{"compound": "Cu4Rh5", "space_group": "I4/mmm, No. 139", "method": "ML-r2SCAN", "elastic constant (C33) [GPa]": 270}